Surrogate-model predictions

compound, symmetry, system, theory, energy gain upon Be_Hf(-1) + Ca_Hf(0) → Be_Hf–Ca_Hf(-1) [eV]
monoclinic HfO2, P21/c, Be occupying one Hf site immediately neighbouring the Ca-on-Hf substitution, surrogate HSE06, 1.77